Estimates, from a fitted model

# ML-estimated bulk modulus B [GPa]; ML-estimated formation enthalpy [eV/atom]; ML-estimated Debye temperature [K]; ML-estimated shear modulus [gigapascals]
Ba2Al 17.0 -0.15 141 8.5
TaTiCoO 234 -1.41 419 116
NdCuAsO0.95F0.05 104 -1.91 298 45.3
B2Ir2O7 252 -1.64 534 110
YSi0.04Ge0.96 88 -0.97 358 58
NaHgBiSe6Al2 31.9 -0.77 179 14.8
HfVCdC 145 -0.50 365 84
LaHf2F11 63 -4.13 320 34.8
EuRhSn3 68 -0.67 197 27.5
Cs0.7802Rb0.0498Fe1.72Se2 21.0 -0.75 164 11.1
MgCo4B2C4 217 -0.06 584 99
CeGeO4 171 -2.84 438 64
CaEu2CuP2O10 115 -2.93 423 49.8
PrIn2As2 61 -0.76 235 33.4
HfO3 160 -2.87 427 78
Cs3P 13.6 -0.39 108 5.2
monoclinic K2CoH8Se2O12 (space group P2_1/c) 26.0 -1.18 304 13.0
Ba2Nd2O5 97 -3.35 319 44.6
Cs3DyEr2I12 12.1 -1.67 106 6.4
tetragonal PrH3TeSO7 (space group P4_3) 49.0 -1.76 302 21.2
Al2Fe3Pt3O12 216 -1.74 473 82
KTmTe2 30.8 -1.55 186 19.1
Ba4Mn3VO12 111 -2.70 398 54
Ca0.99Sr0.01CO3 70 -2.53 497 34.2
SrAs2O6 114 -2.05 492 61
Eu2GeCo 38.8 -0.50 191 20.9
EuAl2V6Pd3S22 37.0 -0.91 260 18.0
LaMn0.51Ga0.49O3 162 -3.03 426 65
Fe0.67Zn0.33O (space group Fm-3m) 156 -1.57 464 56
Nb2Co4Fe4P4O23 104 -2.16 459 45.4
Al4Fe 114 -0.24 529 68
NaHoNiSO6 91 -2.32 446 46.3